Estimates for ideal, clean interfaces

Formula & Method & Remark & Result \\
\hline
film of V$_{5}$Si$_{3}$(101) [I4/mcm] on SiO$_{2}$(10-10) [P3$_{2}$21] & surrogate r2SCAN+rVV10 & this method failed a lab check: work of separation & work of interfacial separation 3.16 J m⁻² \\
film of InGaN$_{2}$(100) [Pmc2$_{1}$] [wurtzite (11-20)] on ZnSe(110) [F-43m] & surrogate r2SCAN+rVV10 & - & work of interfacial separation 0.72 J m⁻² \\
Ta$_{2}$Si(112) with a Ru(0001) overlayer & surrogate r2SCAN+rVV10 & this method has passed no lab check, and failed one on pairs that react & work of separation (WoS) 5.1 J m⁻² \\
AlN(10−10) with a Mg(0001) overlayer & surrogate r2SCAN+rVV10 & this method failed its lab check & work of separation (WoS) 1.55 J m⁻² \\
film of Pd$_{13}$Te$_{3}$(100) [Fd-3m] on Ta$_{2}$Si(211) [I4/mcm] & surrogate r2SCAN+rVV10 & - & work of interfacial separation 3.94 J m⁻² \\
P-3m1 Nd2O2S(0001) on Pbam Pb3O4(110) & surrogate r2SCAN+rVV10 & - & work of interfacial separation 0.66 J m⁻² \\
film of K$_{2}$PdCl$_{6}$(111) [Fm-3m] on CaAgP(0001) [P-62m] & surrogate r2SCAN+rVV10 & - & work of interfacial separation 1.45 J m⁻² \\
film of AlN(0001)A [P6$_{3}$mc] on Rb$_{2}$Te(111) [Fm-3m] & surrogate r2SCAN+rVV10 & - & work of interfacial separation 0.89 J m⁻² \\
film of In(101) [I4/mmm] on SrHBr(001) [P4/nmm] & surrogate r2SCAN+rVV10 & this method failed a lab check: work of separation & work of interfacial separation 0.24 J m⁻² \\
film of YbPd(110) [Pm-3m] on ZnS(110) [F-43m] & surrogate r2SCAN+rVV10 & this method failed a lab check: work of separation & work of interfacial separation 1.37 J m⁻² \\
film of Ti$_{2}$C(100) [Fd-3m] on Ta$_{5}$N$_{6}$(0001) [P6$_{3}$/mcm] & surrogate r2SCAN+rVV10 & - & work of interfacial separation 2.28 J m⁻² \\
film of CaO$_{2}$H$_{2}$(0001) [P-3m1] on CaGeN$_{2}$(100) [I-42d] & surrogate r2SCAN+rVV10 & - & work of interfacial separation 0.9 J m⁻² \\
I4/mmm HfH2(101) on C2/c CaAl4O7(100) & surrogate r2SCAN+rVV10 & this method failed a lab check: work of separation & work of interfacial separation 0.94 J m⁻² \\
film of Gd$_{3}$GaO$_{6}$(110) [Cmc2$_{1}$] on BaMg$_{2}$P$_{2}$(10-11) [P-3m1] & surrogate r2SCAN+rVV10 & - & work of interfacial separation 1.03 J m⁻² \\
film of Ba$_{3}$SnO(110) [Pm-3m] on ZrCoBi(110) [F-43m] & surrogate r2SCAN+rVV10 & this method failed a lab check: work of separation & work of interfacial separation 1.04 J m⁻² \\
film of TiAl(001) [P4/mmm] on Ag$_{2}$ZnSnS$_{4}$(001) [I-42m] & surrogate r2SCAN+rVV10 & this method failed a lab check: work of separation & work of interfacial separation 3.51 J m⁻² \\
LaInO$_{3}$(001) with a TiAl(101) overlayer & surrogate r2SCAN+rVV10 & this method failed a lab check: a work of adhesion's change between two substrates & work of separation (WoS) 3.04 J m⁻² \\
film of HfTe$_{2}$(0001) [P-3m1] on TaNi$_{3}$(100) [Pmmn] & surrogate r2SCAN+rVV10 & - & work of interfacial separation 1.42 J m⁻² \\
Sr(111) on NbN(110) (rock salt structure) & surrogate r2SCAN+rVV10 & this method has passed no lab check, and failed one on pairs that react & work of separation (WoS) 2.41 J m⁻² \\
film of Mg$_{2}$Sn(110) [Fm-3m] on Sr$_{2}$NBr(10-14) [R-3m] & surrogate r2SCAN+rVV10 & - & work of interfacial separation 0.71 J m⁻² \\
BeAl$_{2}$O$_{4}$(100) with a Sr(111) overlayer & surrogate r2SCAN+rVV10 & this method failed a lab check: a work of adhesion's change between two substrates & work of separation (WoS) 1.85 J m⁻² \\
film of LiTl(110) [Pm-3m] on SrHCl(001) [P4/nmm] & surrogate r2SCAN+rVV10 & this method failed a lab check: work of separation & work of interfacial separation 0.28 J m⁻² \\
film of Ru(10-11) [P6$_{3}$/mmc] on CaZnF$_{4}$(101) [I4$_{1}$/a] & surrogate r2SCAN+rVV10 & this method failed a lab check: work of separation & work of interfacial separation 1.19 J m⁻² \\
film of La$_{2}$Pd$_{2}$O$_{5}$(100) [P4$_{2}$/m] on Sr$_{2}$Sn(100) [Pnma] & surrogate r2SCAN+rVV10 & - & work of interfacial separation 1.19 J m⁻² \\
LaOBr(001) with a Ce(111) overlayer & surrogate r2SCAN+rVV10 & this method failed a lab check: a work of adhesion's change between two substrates & work of separation (WoS) 0.67 J m⁻² \\
film of CoGe(100) [C2/m] on PtSe$_{2}$(0001) [P-3m1] & surrogate r2SCAN+rVV10 & - & work of interfacial separation 1 J m⁻² \\
Pm-3m HoRh(110) on Cmcm YGe(111) & surrogate r2SCAN+rVV10 & - & work of interfacial separation 2.46 J m⁻² \\
film of LaNi$_{2}$(111) [Fd-3m] on Si(111) [Fd-3m] & surrogate r2SCAN+rVV10 & this method failed a lab check: work of separation & work of interfacial separation 2.85 J m⁻² \\
film of BaNb$_{4}$O$_{6}$(001) [P4/mmm] on CoAl$_{2}$O$_{4}$(100) [Fd-3m] & surrogate r2SCAN+rVV10 & this method failed a lab check: work of separation & work of interfacial separation 2.02 J m⁻² \\
film of TiH$_{2}$(101) [I4/mmm] on Sc$_{5}$Ge$_{3}$(10-10) [P6$_{3}$/mcm] & surrogate r2SCAN+rVV10 & - & work of interfacial separation 2.19 J m⁻² \\
film of Pb(100) [Fm-3m] on CaSnO$_{3}$(010) [Pnma] & surrogate r2SCAN+rVV10 & this method failed a lab check: work of separation & work of interfacial separation 0.89 J m⁻² \\
Fm-3m CoSi2(111) on Pm-3m TiRu(111) & surrogate r2SCAN+rVV10 & - & work of interfacial separation 4.17 J m⁻² \\